Surrogate-model predictions

NiTe2 (0001)/ZnO (0001)A by surrogate r2SCAN+rVV10 (remark: this method failed a lab check: work of separation) -> work of separation 0.84 J/m²
Cmcm Y3Ge4(001) on Cmc21 ZrGeTe4(010) by surrogate r2SCAN+rVV10 (remark: this method failed a lab check: work of separation) -> work of separation 1.07 J/m²
P-421c Pd4S(001) on Pm-3m TbZn(110) by surrogate r2SCAN+rVV10 -> work of separation 3.78 J/m²
Ni3Si (111)/VB2 (10-12) by surrogate r2SCAN+rVV10 -> work of separation 4.24 J/m²
CuS (0001)/Nb5N6 (0001) by surrogate r2SCAN+rVV10 -> work of separation 2.67 J/m²
TiSb2 (110)/CuScO2 (10-10) by surrogate r2SCAN+rVV10 (remark: this method failed a lab check: work of separation) -> work of separation 1.25 J/m²
ZrRh3 (110)/Sr3Sn2O7 (100) by surrogate r2SCAN+rVV10 (remark: this method failed a lab check: work of separation) -> work of separation 1.25 J/m²
Ru (0001)/InI (001) by surrogate r2SCAN+rVV10 (remark: this method failed a lab check: work of separation) -> work of separation 1.3 J/m²